Estimated by a model fitted to DFT

{"formula": "diamond cubic Si", "sg": "Fd-3m", "case": "complex of a single Cl atom replacing Si and the Ni interstitial at nearest-neighbour separation", "xc": "ML-estimated HSE06", "binding energy of the complex formed via Cl_Si(0) + Ni_i(0) → Cl_Si–Ni_i(0) [eV]": 0.58}
{"formula": "monoclinic ZrO2", "case": "complex of a Be_Zr substitution and a Cl_O substitution", "xc": "ML-predicted HSE06", "binding energy associated with Be_Zr(-2) + Cl_O(+1) → Be_Zr–Cl_O(-1) [eV]": 2.25}
{"formula": "Hf0.5Zr0.5O2 in hafnia's polar orthorhombic form, with Hf and Zr in alternate (001) planes", "case": "S_O-O_i pair", "xc": "ML-estimated HSE06", "binding energy (positive if they attract) (S_O(+4) + O_i(0) → S_O–O_i(+4)) [eV]": 3}
{"formula": "zinc-blende GaAs", "case": "Li-on-Ga substitution and one H atom in an interstitial position on neighbouring sites", "xc": "estimated HSE06", "binding energy for all-neutral constituents [eV]": 2.37}
{"formula": "zinc-blende GaP", "case": "nearest-neighbour configuration of the La_Ga substitutional defect and the Ga_P substitutional defect", "xc": "ML-predicted HSE06", "charge-conserving binding energy for Ga_P(0) + La_Ga(0) → Ga_P–La_Ga(0) [eV]": 0.34}
{"formula": "hexagonal La2O3", "case": "nearest-neighbour pair of Zr at a site normally held by La and the B-on-La substitution", "xc": "ML-estimated HSE06", "remark": "shallow levels aren't counted", "+1/-1 level relative to the VBM [eV]": 4.56}
{"formula": "monoclinic HfO2", "case": "one K atom in place of a host Hf atom as a nearest neighbour of the Li_i defect", "xc": "ML-HSE06", "binding energy for K_Hf(-3) + Li_i(+1) → K_Hf–Li_i(-2) [eV]": 1.07}
{"formula": "MgO", "sg": "Fm-3m", "case": "Sn substituting for Mg and Cu at an interstitial site on neighbouring sites", "xc": "ML-estimated HSE06", "remark": "shallow levels aren't counted", "thermodynamic +3/+1 level above the valence band [eV]": 3.95}
{"formula": "zinc-blende ZnS", "case": "Sn occupying one Zn site and Na at an interstitial site on neighbouring sites", "xc": "estimated HSE06", "remark": "shallow levels aren't counted", "transition level above valence band (+1/-1) [eV]": 2.83}
{"formula": "low quartz (SiO2)", "case": "Y occupying one Si site adjacent to a single O interstitial", "xc": "surrogate HSE06", "remark": "shallow levels aren't counted", "transition level above valence band (+1/0) [eV]": 1.38}
{"formula": "wurtzite GaN", "case": "complex of S substituting for N and an extra, interstitial Cl atom", "xc": "estimated HSE06", "remark": "shallow levels aren't counted", "transition level above valence band (+2/+1) [eV]": 1.82}
{"formula": "Si2N2O", "sg": "Cmc21", "case": "Cd on Si's site next to interstitial Cr", "xc": "ML-predicted HSE06", "remark": "shallow levels aren't counted", "transition level above valence band (0/-1) [eV]": 2.57}